In place of calculations or measurements, all entries below give a machine-learned model's estimate of what the named method would yield. Some random noise has been added.

For reference, the estimated hybrid DFT (HSE06) binding energy (positive if they attract) (between neutral defects) for P on As's site next to Sr on Ga's site in CuAu-I ordered InGaAs2 (P-4m2, an ordered alloy) is 0.6 eV.
The relaxed separation work (lower of the values for leaving the impurity on the film or on the substrate) obtained with estimated r²SCAN+rVV10 for the TiN (001)/PtSi (111) boundary decorated with 7.5 S atoms per square nanometre (remark: this method has passed no lab check, and failed one on pairs that react) is 1.4 J/m².
In the case of substitutional Re on the Te site adjacent to F at a site normally held by Mo in 1L MoTe₂, the binding energy (drop in energy from two distant neutral defects to one neutral pair) from estimated hybrid DFT (HSE06) is 4.3 eV.
For the Bi-on-Si substitution where NbGe₂ meets Si (111) (remark: an idealized interface), estimated DFT (r2SCAN) gives the best-site segregation energy as -1.5 eV.
Next is Si on the Ge sublattice at the buried interface of amorphous TiZrO₄-covered Ge (001) (remark: an idealized interface; a learned potential made the glass), where estimated DFT (r2SCAN) puts the interfacial segregation energy at -1.97 eV.
Modelling La (111) on B-terminated ZrB₂ (0001) with S at an areal density of 3.8 nm^-2 where the two meet (remark: this method has passed no lab check, and failed one on pairs that react) with estimated r²SCAN+rVV10, one finds that the relaxed work of separation is 4.44 J/m².
